Estimated by a model fitted to DFT

silicon, single O interstitial paired with Cr at an interstitial site at nearest-neighbour distance / ML-HSE06 (remark: shallow levels aren't counted) / thermodynamic charge transition level (+1/0) from the valence band: 1.13 eV
4H-SiC, Ge on the Si sublattice in the first coordination shell of the Bi-on-Si substitution / estimated HSE06 (remark: shallow levels aren't counted) / transition level above valence band (+1/-1): 2.43 eV
germanium, Sn on Ge's site next to interstitial F / surrogate HSE06 (remark: shallow levels aren't counted) / location of ε(+1/-1) above the valence band edge: 0.12 eV
Hf0.5Zr0.5O2 in hafnia's polar orthorhombic form, with Hf and Zr in alternate (001) planes, complex of a boron atom occupying a hafnium site and substitutional germanium on the hafnium sublattice / ML-estimated HSE06 (remark: shallow levels aren't counted) / -3/-4 thermodynamic level (from VBM): 5.53 eV
α-Al2O3, Lu on the Al sublattice adjacent to the Mn interstitial / estimated HSE06 (remark: shallow levels aren't counted) / E(+4/+3) − E_VBM: 0.61 eV
w-AlN, nearest-neighbour pair of Sn occupying one Al site and Ti at a site normally held by Al / estimated HSE06 (remark: shallow levels aren't counted) / ε(+2/+1) − E_V: 2.94 eV
hafnon, HfSiO4, first-neighbour pair formed by the Si monovacancy and a single Cu interstitial / estimated HSE06 (remark: shallow levels aren't counted) / -1/-2 thermodynamic level (from VBM): 3.11 eV
orthorhombic Si2N2O, complex of a vacant N site and interstitial Cr / estimated HSE06 (remark: shallow levels aren't counted) / -1/-2 charge-state transition energy above the VBM: 6.37 eV
beta-Ga2O3, Na-on-Ga substitution and the Ge-on-Ga substitution side by side / ML-estimated HSE06 (remark: shallow levels aren't counted) / transition level above valence band (+1/0): 0.81 eV
2H-WSe2, substitutional Mo on the W sublattice beside Fe at a W site / ML-predicted HSE06 (remark: shallow levels aren't counted) / ε(0/-2) − E_V: 1.1 eV
B3 AlAs, nearest-neighbor pair of substitutional Na on the Al sublattice and a Fe atom occupying an Al site / ML-estimated HSE06 (remark: shallow levels aren't counted) / ε(+1/0) above the valence band maximum: 0.04 eV
rutile GeO2, As on Ge's site next to Cu on Ge's site / ML-estimated HSE06 (remark: shallow levels aren't counted) / thermodynamic 0/-1 level above the valence band: 1.15 eV
bixbyite In2O3, Mo occupying one In site and one Be atom in an interstitial position on neighbouring sites / ML-estimated HSE06 (remark: shallow levels aren't counted) / ε(+4/+3) − E_V: 1.6 eV
α-quartz SiO2 (No. 154), F substitutional on O paired with a vanadium interstitial / estimated HSE06 (remark: shallow levels aren't counted) / ε(2-/-) − E_v: 7.52 eV
c-BN, As atom occupying a N site next to C at a B site / ML-estimated HSE06 (remark: shallow levels aren't counted) / thermodynamic charge transition level (+1/-1) from the valence band: 4.61 eV
diamond, Y-on-C substitution adjacent to interstitial O / surrogate HSE06 (remark: shallow levels aren't counted) / transition level above valence band (+1/0): 2.07 eV